# Approximate values from a learned model

orthorhombic GdAlO3(110) with a cubic CaF2(111) overlayer, coincidence cell 2
functional: ML-r2SCAN+rVV10 with HSE06 band edges
remark: 4f levels left out
VBO (CaF2 relative to GdAlO3): -2.58 eV